Neither calculated nor measured, every value below is a machine-learned model's estimate of what the named method would find. Some random noise has been added.

For the neutral binding energy (referenced to the two isolated neutral defects, positive if pairing is favoured) for the first-neighbour pair formed by Co occupying one Ga site and Pd at a site normally held by Ga in wurtzite GaN, the ML-predicted HSE06 value is 1.4 eV.
This section concerns an extra Pt atom between lattice sites as a nearest neighbour of a single Cu interstitial in SnO, whose neutral complex binding energy in ML-predicted HSE06 is about 0.7 eV.
Checked the ML-predicted HSE06 pairing energy (isolated neutral defects minus neutral pair, positive if bound) for a single Al interstitial in the first coordination shell of a vacant P site in InP (F-43m) and got 2.42 eV.
Entry for the V_W defect as a nearest neighbour of substitutional Mg on the W site in WS2 (P63/mmc): ML-predicted HSE06 pair binding energy (neutral charge states, negative if unbound) = 0.35 eV.
The defect binding energy (pair and separate parts all uncharged, positive means bound) obtained with ML-predicted HSE06 for the nearest-neighbour configuration of the Mn_i defect and the Zn_In substitutional defect in zinc-blende InP is 1.9 eV.
The ML-predicted HSE06 value of the binding energy (cost of moving the two defects far apart, all species neutral) for a single Hf interstitial paired with the Mn interstitial at nearest-neighbour distance in AlAs is 1.32 eV.
Within ML-predicted HSE06, the complex binding energy (sum of the two neutral formation energies minus that of the neutral pair) for one Ag atom in place of a host Zr atom immediately neighbouring Cu at a site normally held by Zr in ZrSiO4 comes to 0.7 eV.
